crystal, space group, case, theory, remark, result
"β-(Al0.75In0.25)2O3/β-Al0.25In0.25Ga1.5O3, pseudomorphic on β-Al1.5Ga0.5O3(−201)", -, -, an ML model of a dielectric-dependent hybrid with spin–orbit coupling, this method failed a lab check, ΔE_v (β-Al1.5In0.5O3 relative to β-Al0.25In0.25Ga1.5O3) -0.15 eV
Zr2Sc2TaN4, P4/mmm, -, "ML-r²SCAN, from the Fermi surface", -, mean free-carrier plasma frequency ω_pl 5.30 eV
lanthanum rhenium oxide (La2ReO5), No. 85, "neutral O vacancy (V_O), O-rich chemical potentials", ML-r2SCAN, -, formation enthalpy 4.59 eV
CdS0.375Se0.5625Te0.0625/Hg0.125Cd0.875Te on CdTe(001), -, -, ML-HSE06 with spin–orbit coupling, this method failed a lab check, ΔE_c (Hg0.125Cd0.875Te relative to CdS0.375Se0.5625Te0.0625) 0.43 eV
amorphous SiO2/HfO2 interface modified by an oxide layer of 75 at.% Ba and 25 at.% Pm on a cation basis, -, -, ML-r2SCAN, a learned potential made the glass; this method failed a lab check; the HfO2 is largely crystalline, threshold voltage shift -1.193 V
Y2Au2Sn intermetallic, No. 136, "Au–Sn exchange defect, charge: 0", ML-r2SCAN, -, close anti-site pair energy 1.33 eV
"orthorhombic PdGe(101) grown on α-Zn2SiO4(12-3-1), coincidence cell 2", -, -, ML-r²SCAN+rVV10, this method failed a lab check, work per unit area to separate the interface into two free surfaces 1.20 J/m²
a-Nd0.6Si0.4O1.7 in contact with GaSb, -, -, ML-r²SCAN with hybrid band edges, a learned potential made the glass; this method failed a lab check; 4f levels left out, conduction-edge offset (Nd0.6Si0.4O1.7 relative to GaSb) 2.75 eV
amorphous 30.2Al2O3–56.1MgO–13.7B2O3 (mol%), -, -, ML-r²SCAN+rVV10, a learned potential made the glass, formation energy -3.00 eV per atom
rubidium potassium neptunium telluride (Rb3KNp2Te6), No. 12, (110) face, ML-r²SCAN+rVV10, -, IP 3.94 eV
amorphous 71ZrO2–18.3Al2O3–10.7SiO2 (mol%), -, -, ML-r2SCAN, a learned potential made the glass, static dielectric constant ε_0 16.9
beryllium manganese sulfide (Be3MnS4), No. 26, -, ML-HSE06, -, estimated band gap E_g 3.72 eV